Estimates, from a fitted model

ML-estimated Debye temperature θ_D [kelvin]:
K3Sn4Pd 171
CeIr 155
Mn<sub>2.66</sub>Rh<sub>5</sub>P<sub>0.01</sub>B<sub>1.99</sub> 353
SmBi<sub>7</sub>As<sub>3</sub> 149
K<sub>2</sub>Zr(SbO<sub>3</sub>)<sub>2</sub> 288
RbAs<sub>2</sub> 159
Ca<sub>0.2</sub>Sr<sub>0.8</sub>Fe<sub>2</sub>P<sub>2</sub>HO<sub>9</sub> 520
As<sub>3</sub>Pd 283
Cd<sub>2</sub>Br<sub>6</sub> 136
Zr<sub>2.5</sub>Sn<sub>0.5</sub>Ni<sub>2</sub> 311
Lu<sub>4</sub>NiB<sub>14</sub> 632
SmAgSn 264
PtBO 334
Tm<sub>2</sub>ZnSn<sub>2</sub> 257
HfGe<sub>2</sub>Ag<sub>2</sub> 260
Eu<sub>2</sub>Si<sub>5</sub>In<sub>3</sub> 255